{"formula": "Ba3PdAs", "sg": "C2/m", "xc": "ML-r2SCAN+rVV10", "estimated band-gap energy [eV]": 0.00}
{"formula": "Mn3Nb6Sn4B6", "sg": "No. 47", "xc": "ML-r²SCAN", "modulus of rigidity [GPa]": 88}
{"formula": "Si0.09375Ge0.875Sn0.03125/Al0.125Ga0.875As0.5625Sb0.4375 on GaAs(001)", "xc": "ML-HSE06+SOC", "remark": "this method failed a lab check", "conduction-band offset (second layer minus the first layer) [eV]": 0.20}
{"formula": "SrF2·2H2O", "sg": "No. 15", "xc": "ML-r2SCAN+rVV10", "enthalpy of formation [eV/atom]": -2.12}